Values estimated by a neural network (not first-principles results).

amorphous 57.3TiO$_{2}$-38.5HfO$_{2}$-4.2Ta$_{2}$O$_{5}$ (mol%)
functional: ML-r2SCAN+rVV10
remark: a learned potential made the glass
E$_{form}$: -3.4 eV/atom

amorphous H$_{37}$Si$_{29}$N$_{28}$O$_{6}$ (2.318 g/cm3)
functional: ML-r2SCAN+rVV10
remark: a learned potential made the glass
E: 94 GPa

Cs$_{2}$TcO$_{3}$F$_{3}$ (P3m1, #156)
functional: ML-HSE06
estimated bandgap energy: 4.7 eV

Na3Sb (P63/mmc), Mg on Na's site, in the growth that favours it most
functional: ML-r2SCAN+rVV10 with HSE06 band edges
remark: further charges may be stable
formation energy with the Fermi level at midgap: -0.1 eV

NiMo$_{3}$ (001) surface (P$\bar{4}$m2, #115)
functional: ML-r2SCAN
E$_{surf}$: 2.9 J/m2

N-terminated diamond(111) contacted by TiAl$_{2}$
functional: ML-r2SCAN with HSE06 band edges
remark: this method failed a lab check
E$_{c}$ − E$_{F}$ at the interface: 1.7 eV

Sc5Ni3 (P63/mcm)
functional: ML-r2SCAN
estimated bandgap energy: 0.0 eV

BaZr$_{2}$TeO$_{8}$ (Cmmm, #65), Ba antisite on the Zr site
functional: ML-r2SCAN with HSE06 band edges
remark: further charges may be stable
acceptor ionization energy (0/-1): 1.2 eV

Pt5Au3 (Pbam)
functional: ML-r2SCAN
elastic shear modulus: 39 GPa

tetragonal Ba$_{2}$ZnN$_{2}$(110) on antifluorite K$_{2}$S(111)
functional: ML-r2SCAN+rVV10 with HSE06 band edges
valence band offset E$_{v}$(Ba$_{2}$ZnN$_{2}$) − E$_{v}$(K$_{2}$S): 1.5 eV

Pt(111) on MgGa2O4(001) (spinel structure)
functional: ML-r2SCAN+rVV10
remark: this method failed a lab check
W$_{sep}$: 1.0 J/m2

SrPd$_{2}$Al$_{3}$ (Cmcm, #63)
functional: ML-r2SCAN
plasma energy: 3.6 eV